Task: estimate the ML-r²SCAN+U result for orthorhombic Sr<sub>4</sub>Mg<sub>2</sub>Ti<sub>6</sub>O<sub>15</sub> (Cmmm, No. 65) (300 K).
Answer: median free path (heat carriers) 12.5 nm

Task: estimate the ML-r²SCAN+rVV10 result for orthorhombic RbAuTe (Cmcm, No. 63) (300 K).
Answer: median free path (heat carriers) 6.6 nm

Task: estimate the ML-r²SCAN+U result for FeBO2F2 (C2/c) (at 300 K).
Answer: median free path (heat carriers) 17.8 nm

Task: estimate the ML-r²SCAN+rVV10 result for rhombohedral BiMg<sub>2</sub>Sc<sub>3</sub>S<sub>8</sub> (R-3m, No. 166) (300 K).
Answer: median free path (heat carriers) 99 nm

Task: estimate the ML-r²SCAN result for rhombohedral ZnBe<sub>3</sub>Te<sub>4</sub> (R3m, No. 160) (300 K).
Answer: median free path (heat carriers) 122 nm

Task: estimate the ML-r²SCAN+rVV10 result for tetragonal Ga<sub>2</sub>AlAs<sub>3</sub> (I-4m2, No. 119) (300 K).
Answer: median free path (heat carriers) 296 nm

Task: estimate the ML-r²SCAN result for orthorhombic Ac<sub>4</sub>YZn<sub>2</sub>GaS<sub>11</sub> (Cmc2<sub>1</sub>, No. 36) (300 K).
Answer: median free path (heat carriers) 57 nm

Q: What does ML-r²SCAN give for tetragonal Ta<sub>4</sub>VO<sub>5</sub>(AsO<sub>4</sub>)<sub>5</sub> (P4/n, No. 85) (300 K)?
A: The median free path (heat carriers) is 28.0 nm.